Learned estimates of DFT results for possibly hypothetical materials (not first-principles results):

We ran ML-r2SCAN on monoclinic Ga<sub>3</sub>TaV<sub>6</sub> (P2<sub>1</sub>/m) and found that its transport spin polarisation is 0 %.

We ran ML-r2SCAN on tetragonal AlGaMn<sub>2</sub>Pd<sub>2</sub>Yb<sub>2</sub> (P-4m2) and found that its transport spin polarisation is 34 %.